Within ML-DFT (r2SCAN), Sr<sub>2</sub>Ca<sub>2</sub>Mg<sub>15</sub> (Immm) is found to have a N(E<sub>F</sub>) of 0.57 per eV per atom.